Rough figures, taken from calculations and perturbed at random

Calculations on Ge on Al's site next to Y on Al's site in sapphire (Al2O3) with approximate HSE06 yield a +1/-1 ionization level above the VBM of 5.44 eV. Calculations on a vacant N site adjacent to the C_N substitutional defect in wurtzite AlN with approximate HSE06 yield a reaction energy gain for C_N(0) + v_N(+2) → C_N–v_N(+2) of 0.91 eV. Calculations on La substituting for Hf with Sr substituting for Hf as its nearest neighbour in polar orthorhombic HfO2 with approximate HSE06 yield a -1/-3 thermodynamic level (from VBM) of 2.08 eV. Calculations on the 1NN complex of Mg at a site normally held by Si with a vacant O site in α-quartz SiO2 with approximate HSE06 (remark: the host may rearrange around Mg_Si(0)) yield a binding energy in the neutral charge state of 6.48 eV. With approximate r2SCAN, we obtain for Pt migration by the interstitial mechanism in SiC [F-43m] (3C, charge +2) an activation energy for migration (in all three dimensions) of 2.3 eV. With approximate HSE06, we obtain for S occupying one Si site with a single C atom replacing Si as its nearest neighbour in diamond cubic Si a +1/0 charge-state transition energy above the VBM of 0.51 eV. Calculations on a complex of substitutional carbon on the arsenic sublattice and a Ga_As substitution in zinc-blende GaAs with approximate HSE06 yield a pair binding energy (C_As(-1) + Ga_As(+1) → C_As–Ga_As(0)) of -0.12 eV. With approximate HSE06, we obtain for substitutional S on the P sublattice diffusing with a P vacancy in charge state -2 in zinc-blende GaP a migration barrier (in all three dimensions) of 3.14 eV. With approximate HSE06, we obtain for one O atom in place of a host N atom next to a single Ge atom replacing Si in β-Si3N4 a depth of the +1/-1 level below the CBM of 2.99 eV.